Rough figures, taken from calculations and perturbed at random.

We report the approximate r2SCAN+rVV10 with HSE06 band edges conduction band discontinuity ΔEc (positive if higher in Ba₂PbO₄) for I4/mmm Ba2PbO4(001) on R-3m GeSb2Te4(0001) as about 0.4 eV.
Based on approximate r2SCAN+rVV10 with HSE06 band edges, the conduction band discontinuity ΔEc (positive if higher in AlSb) for the AlSb (110)/YNiSb (110) heterojunction is estimated at -0.3 eV.
For the PdS₂ (001)/Ca₃WO₆ (001) heterojunction, we find the approximate r2SCAN+rVV10 with HSE06 band edges conduction band discontinuity ΔEc (positive if higher in PdS₂) to be -2.67 eV.
For I4/mcm Ba3SiO5(001) on P4/nmm WO3(001), the approximate r2SCAN+rVV10 with HSE06 band edges conduction band discontinuity ΔEc (positive if higher in Ba₃SiO₅) is about 4.81 eV.
Evaluating the conduction band discontinuity ΔEc (positive if higher in ZrO₂) for the tetragonal ZrO₂ (100)/Li₂Te (110) heterojunction with approximate r2SCAN+rVV10 with HSE06 band edges gives -0.3 eV.
In approximate r2SCAN+rVV10 with HSE06 band edges, the conduction band discontinuity ΔEc (positive if higher in Zn₂PN₃) associated with Cmc21 Zn2PN3(100) on Fm-3m HfO2(110) is 0.4 eV.
We consider the MgF₂ (101)/FeF₂ (101) heterojunction, for which the approximate r2SCAN+rVV10 with HSE06 band edges conduction band discontinuity ΔEc (positive if higher in MgF₂) is 1.46 eV.
Estimated conduction band discontinuity ΔEc (positive if higher in AlInP₂) for P-4m2 AlInP2(112) [zincblende (110)] on Pnma PbBr2(100) (approximate r2SCAN+rVV10 with HSE06 band edges): 0.13 eV.
